Estimates, from a fitted model

# ML-estimated band gap [eV]; ML-estimated Debye θ [K]; ML-estimated Young's modulus [GPa]
Rb1.08K0.92PtI2, 1.84 120 18
BaCoTeO, 1.16 210 63
Cd3Ag2Te4, 1.22 150 36
CeTmSe3, 1.10 230 80
BaLi2Sn0.25Ge0.75Se4, 2.32 220 44
Sc1.35Sb0.65Te2O, 0.53 210 59
Eu2Ge2MgOS6, 2.31 270 60
Nb2Sn1.25Ti0.75O7, 2.19 430 150
Ag2HgSeI2, 2.08 94 18
Ce2MnGaO6, 1.70 430 170
Rb1.56Ni0.4Ti7.6O16, 2.77 520 170
AgAl0.91Ga0.09Te2, 2.11 190 46
BiOCl0.4I0.6, 1.91 170 58
tetragonal Zn(YTe2)2 (space group No. 82), 1.01 190 49
MgCd3In6O13, 2.96 370 140
NaAg3S1.6Se0.4, 1.19 180 38
Ba2PrCO6, 4.65 300 80
CdCu1.6Li0.4SnSe4, 1.03 210 51
Li2Sn0.8Ge0.2TeO6, 4.21 510 160
La2CdSe4, 1.92 200 59
Mg0.6Ca2.75Pr0.66Bi3, 0.12 190 59
Li2SeS3, 2.21 300 42
Mg0.02Cd0.98O, 2.55 340 130
KSm2Ag3Te5, 1.17 170 45